ML-r2SCAN predicts that Y5ZnPd6 (space group Immm) has a root-mean-square Fermi velocity of 5.51 ×10⁵ m/s.

ML-r2SCAN gives Sc3Zr2N6 (space group I4/mmm) a root-mean-square Fermi velocity of 3.95 ×10⁵ m/s.

ML-r²SCAN+rVV10 gives Ba3Sr3LaScTe8 (space group Cmmm) a root-mean-square Fermi velocity of 4.73 ×10⁵ m/s.

ML-r2SCAN gives AlIrO4 (space group P2_1/c) a root-mean-square Fermi velocity of 1.46 ×10⁵ m/s.

ML-r²SCAN+rVV10 gives Na2PdCl5 (space group I-4m2) a root-mean-square Fermi velocity of 8.8 ×10⁵ m/s.

ML-r2SCAN predicts that ScNb2Mn9 (space group C2/m) has a root-mean-square Fermi velocity of 1.16 ×10⁵ m/s.

ML-r2SCAN predicts that LaPd6As4 (space group P-6m2) has a root-mean-square Fermi velocity of 4.25 ×10⁵ m/s.

ML-r2SCAN predicts that Sc3Rh2Ge3 (space group Cmcm) has a root-mean-square Fermi velocity of 3.41 ×10⁵ m/s.

ML-r2SCAN gives Y8IrGa2 (space group C2/m) a root-mean-square Fermi velocity of 2.30 ×10⁵ m/s.

ML-r2SCAN gives orthorhombic Ni2Ge a root-mean-square Fermi velocity of 3.89 ×10⁵ m/s.

ML-r2SCAN gives TaNi2Mo2W (space group Immm) a root-mean-square Fermi velocity of 4.30 ×10⁵ m/s.

ML-r2SCAN gives V3Cr2Pd (space group P4/mmm) a root-mean-square Fermi velocity of 2.69 ×10⁵ m/s.

ML-r2SCAN gives LaY3Pd2 (space group Pmc2_1) a root-mean-square Fermi velocity of 2.15 ×10⁵ m/s.

ML-r2SCAN predicts that CoNb5Cr2 (space group P-4m2) has a root-mean-square Fermi velocity of 3.10 ×10⁵ m/s.

ML-r2SCAN gives La3Pd2Al9 (space group Imm2) a root-mean-square Fermi velocity of 3.99 ×10⁵ m/s.

ML-r2SCAN gives La2AgS3 (space group Pmm2) a root-mean-square Fermi velocity of 4.03 ×10⁵ m/s.

ML-r2SCAN gives Y5Te (space group Cmmm) a root-mean-square Fermi velocity of 2.57 ×10⁵ m/s.

ML-r2SCAN predicts that U3ZnAl (space group Cmcm) has a root-mean-square Fermi velocity of 1.90 ×10⁵ m/s.

ML-r2SCAN gives HfScCoSn (space group F-43m) a root-mean-square Fermi velocity of 3.65 ×10⁵ m/s.

ML-r2SCAN gives YScRuIn (space group P4mm) a root-mean-square Fermi velocity of 5.95 ×10⁵ m/s.

ML-r2SCAN gives LaYNi4Zn2 (space group P-6m2) a root-mean-square Fermi velocity of 4.40 ×10⁵ m/s.

ML-r2SCAN predicts that MgTa2TiNb2V2 (space group F-43m) has a root-mean-square Fermi velocity of 2.80 ×10⁵ m/s.

ML-r2SCAN predicts that Ca4Zn5Ga12Cu3 (space group P-6m2) has a root-mean-square Fermi velocity of 6.73 ×10⁵ m/s.

ML-r2SCAN gives Ba3Ga3Al8 (space group Immm) a root-mean-square Fermi velocity of 6.32 ×10⁵ m/s.